Predictions of a model fitted to DFT for real and hypothetical materials (not calculations):

Calculations on Cs₂Rb₃Sr₅Se₅I₅ [#26] with ML-r²SCAN+rVV10 yield a hole effective mass mh* of 2.0 m_0.

Calculations on the (101) surface plane of KAl₅Se₈ [#3] with ML-r2SCAN meta-GGA yield an IP of 5.6 eV.

With ML-r2SCAN meta-GGA, we obtain for Ti₆Sn₂As [#189] a ΔEf of -0.5 eV per atom.

With ML-r2SCAN meta-GGA, we obtain for RbLi₁₅La₄Ti₂O₁₈ [#160] a ΔEf of -2.6 eV per atom.

With ML-r2SCAN meta-GGA, we obtain for the (113̄) surface plane of Co₃Ir [#11] a surface energy of 2.3 J m⁻².

Calculations on the (100) surface of AcAgBi2 [P4/nmm] with ML-r²SCAN+rVV10 yield a workfunction of 3.8 eV.

Calculations on the neutral Mg vacancy in Mg₃Pd₅ [#55] (at the Mg-rich extreme) with ML-r2SCAN meta-GGA yield a ΔEf of 2.8 eV.

Calculations on SrMg₂HgBi₅Sb [#160] with ML-r²SCAN+rVV10 yield a predicted bandgap energy of 0.0 eV.

Calculations on the In₀.₈₁₂₅Al₀.₁₈₇₅As₀.₅P₀.₅/CdS interface, coherently strained to (001)-oriented InP with ML-HSE06 + spin-orbit coupling (remark: this method failed a lab check) yield a VBM of In₀.₈₁₂₅Al₀.₁₈₇₅As₀.₅P₀.₅ relative to CdS of 1.1 eV.

Calculations on amorphous Ge7Se85S8 with ML-r²SCAN with HSE06's shift (remark: a learned potential made the glass; this method failed a lab check) yield a predicted Tauc optical gap of 1.6 eV.

Calculations on the (022̄1) surface plane of Mg₂Pd₃In [#166] with ML-r2SCAN meta-GGA yield a workfunction of 4.1 eV.

Calculations on amorphous As₃₉Sb₁₀Se₅₁ with ML-r²SCAN+D3 (remark: a learned potential made the glass) yield a predicted bandgap energy with band tails omitted of 1.6 eV.

Calculations on the (111) surface plane of Li₂GeCl₆ [#225] with ML-r²SCAN+rVV10 yield a surface energy of 0.2 J m⁻².

Calculations on amorphous Dy0.7La0.3O1.5 on monolayer MoS2 with ML-r²SCAN with hybrid band edges (remark: a learned potential made the glass; this method failed a lab check; 4f levels left out) yield a CBO (Dy₀.₇La₀.₃O₁.₅ minus MoS₂) of 3.5 eV.

With ML-RPBE, we obtain for the (101̄0) surface plane of Ti₅Li₃Si [#193] a ΔE_O (RPBE) of -3.2 eV.

Calculations on BiGaZrO₅ [#15] with ML-r2SCAN meta-GGA yield a hole effective mass mh* of 1.2 m_0.